ML-hybrid DFT (HSE06) gives the Zn self-interstitial (Zn_i) in Zn3SeS2 in Cc (remark: further charges may be stable) a (+/0) level relative to the valence band maximum of 2.32 eV.

ML-DFT (r2SCAN) gives Ti3Tl2PoW3O18 in P4/nmm (remark: without LO-TO splitting) an ω_max(Γ) of 1006 cm^-1.